Estimates, from a fitted model

# ML-estimated band gap [eV]; ML-estimated electronic permittivity
Sr2ScSbSe6 is 1.18 8.5
AgAlGeTe4 is 0.95 9.9
GaZn2CsCl2O3 is 5.45 2.69
ErAsS4 is 2.37 5.9
LuCo2O4 is 1.76 5.1
GaNaS2 is 3.55 4.25
VCaNO2 [Pnma, No. 62] is 1.84 5.6
As0.15Nb0.85S2 [P63/mmc] is 0.61 14.6
As0.95P0.05I3 is 2.37 7.0
Ce3.7La0.3Se3O4 is 1.67 7.0
ClSe2 [C2/m] is 2.03 6.2
BiTe2 [C2/m, No. 12] is 0.17 31.0
TbIn0.02V1.98BiO8 is 2.60 4.76
Ba3CaAs2RuO3 is 0.79 6.8
Tl1.8K0.2TeS3 is 1.71 8.0
CdS0.8Te0.2 is 1.86 5.7